Machine-learning estimates, not calculations

Task: estimate the surrogate r2SCAN+rVV10 result for a D019 Ti₃Al(101̄0)/monoclinic Ag₂ZnSiO₄(010) junction (remark: this method failed a lab check: work of separation).
Answer: work of separation 3.3 J/m²

Q: What does surrogate r2SCAN+rVV10 give for P63/mmc Al5C3N(0001) on R-3m YOF(0001)?
A: The work of separation is 0.5 J/m².

Q: What does surrogate r2SCAN+rVV10 give for Fm-3m TaC(100) on P3121 BeF2(10-11) (remark: this method failed a lab check: work of separation)?
A: The work of separation is 0.9 J/m².

Q: What does surrogate r2SCAN+rVV10 give for a cubic ScPt₃(100)/face-centered cubic Pd(100) junction?
A: The work of separation is 4.9 J/m².

Q: What does surrogate r2SCAN+rVV10 give for a β-Ta₂N(101̄0)/cubic LaRu₂(111) junction?
A: The work of separation is 3.6 J/m².

Task: estimate the surrogate r2SCAN+rVV10 result for a tetragonal Nb₅Ge₃(110)/cubic FeNi₃(111) junction.
Answer: work of separation 4 J/m²

Task: estimate the surrogate r2SCAN+rVV10 result for a rhombohedral LiPb(112̄0)/cubic Sc₃InN(110) junction.
Answer: work of separation 1.5 J/m²

Q: What does surrogate r2SCAN+rVV10 give for a TiSi₂(010) (Cmcm)/tetragonal HfH₂(112) junction?
A: The work of separation is 2.7 J/m².